{"compound": "Ge(111) (Fd-3m)/LaSF(001) (P4/nmm), lattice match 2", "method": "ML-r2SCAN+rVV10 with HSE06 band edges", "VBM of Ge relative to LaSF [eV]": 2.4}
{"compound": "Cu2ZnSiS4(010) (Pmn21)/SiC(110) (F-43m)", "method": "ML-r2SCAN+rVV10 with HSE06 band edges", "VBM of Cu2ZnSiS4 relative to SiC [eV]": 0.4}
{"compound": "I41/amd ScPO4(110) on P63/mmc MoSe2(0001)", "method": "ML-r2SCAN+rVV10 with HSE06 band edges", "VBM of ScPO4 relative to MoSe2 [eV]": -4.0}
{"compound": "BiOCl(001) (P4/nmm)/Ba2ZnN2(001) (I4/mmm)", "method": "ML-r2SCAN+rVV10 with HSE06 band edges", "VBM of BiOCl relative to Ba2ZnN2 [eV]": -3.3}
{"compound": "YNiSb(110) (F-43m)/CaS(100) (Fm-3m)", "method": "ML-r2SCAN+rVV10 with HSE06 band edges", "VBM of YNiSb relative to CaS [eV]": 2.5}
{"compound": "P-1 HfZrO4(110) [baddeleyite (110)] on Fm-3m Cs2ZrCl6(110)", "method": "ML-r2SCAN+rVV10 with HSE06 band edges", "VBM of HfZrO4 relative to Cs2ZrCl6 [eV]": 1.4}
{"compound": "AlInP2(112) (P-4m2) [zincblende (110)]/GeF2(101) (P212121)", "method": "ML-r2SCAN+rVV10 with HSE06 band edges", "VBM of AlInP2 relative to GeF2 [eV]": 1.8}
{"compound": "SrWO4(001) (I41/a)/GeSb2Te4(0001) (R-3m)", "method": "ML-r2SCAN+rVV10 with HSE06 band edges", "VBM of SrWO4 relative to GeSb2Te4 [eV]": -3.6}
{"compound": "BaHCl(001) (P4/nmm)/OsSb2(110) (Pnnm), lattice match 3", "method": "ML-r2SCAN+rVV10 with HSE06 band edges", "VBM of BaHCl relative to OsSb2 [eV]": -1.3}
{"compound": "I-42d CuInSe2(103) on R-3m RbHoSe2(10-14)", "method": "ML-r2SCAN+rVV10 with HSE06 band edges", "remark": "4f levels left out", "VBM of CuInSe2 relative to RbHoSe2 [eV]": 0.4}
{"compound": "AlNbO4(20-1) (C2/m)/MnTiO3(01-12) (R-3)", "method": "ML-r2SCAN+rVV10 with HSE06 band edges", "VBM of AlNbO4 relative to MnTiO3 [eV]": -1.1}
{"compound": "I-42d CuGaS2(101) on P4/nmm Bi2OS2(001)", "method": "ML-r2SCAN+rVV10 with HSE06 band edges", "VBM of CuGaS2 relative to Bi2OS2 [eV]": 0.2}
{"compound": "Te(10-10) (P3121)/Ge(110) (Fd-3m), lattice match 2", "method": "ML-r2SCAN+rVV10 with HSE06 band edges", "VBM of Te relative to Ge [eV]": -0.1}
{"compound": "Fd-3m Si(110) on I-42d CuInSe2(101)", "method": "ML-r2SCAN+rVV10 with HSE06 band edges", "VBM of Si relative to CuInSe2 [eV]": 0.2}
{"compound": "LiF(100) (Fm-3m)/CuGaS2(101) (I-42d)", "method": "ML-r2SCAN+rVV10 with HSE06 band edges", "VBM of LiF relative to CuGaS2 [eV]": -4.6}
{"compound": "Fm-3m CaS(100) on Pbca HfO2(010)", "method": "ML-r2SCAN+rVV10 with HSE06 band edges", "VBM of CaS relative to HfO2 [eV]": 2.0}
{"compound": "F-43m ScNiBi(110) on Fm-3m HfO2(110)", "method": "ML-r2SCAN+rVV10 with HSE06 band edges", "VBM of ScNiBi relative to HfO2 [eV]": 4.3}
{"compound": "Fd-3m Co3O4(111) on Imma NiFe2O4(100) [spinel (110)]", "method": "ML-r2SCAN+rVV10 with HSE06 band edges", "VBM of Co3O4 relative to NiFe2O4 [eV]": -0.4}
{"compound": "GaP(110) (F-43m)/Si2CN4(100) (Aea2)", "method": "ML-r2SCAN+rVV10 with HSE06 band edges", "VBM of GaP relative to Si2CN4 [eV]": 1.5}
{"compound": "I-42d SiO2(110) on P21/m ZrSe3(001)", "method": "ML-r2SCAN+rVV10 with HSE06 band edges", "VBM of SiO2 relative to ZrSe3 [eV]": -3.2}
{"compound": "R-3m NaScO2(0001) on Fm-3m MgO(100)", "method": "ML-r2SCAN+rVV10 with HSE06 band edges", "VBM of NaScO2 relative to MgO [eV]": 2.4}
{"compound": "BaZnF4(110) (Cmc21)/ScAl3N4(010) (Cm) [wurtzite (11-20)]", "method": "ML-r2SCAN+rVV10 with HSE06 band edges", "VBM of BaZnF4 relative to ScAl3N4 [eV]": -2.8}
{"compound": "Fm-3m AgCl(100) on R-3 NaBiO3(0001)", "method": "ML-r2SCAN+rVV10 with HSE06 band edges", "VBM of AgCl relative to NaBiO3 [eV]": 2.0}
{"compound": "Pnma GdAlO3(100) on Pm-3m BaSnO3(100)", "method": "ML-r2SCAN+rVV10 with HSE06 band edges", "remark": "4f levels left out", "VBM of GdAlO3 relative to BaSnO3 [eV]": 0.0}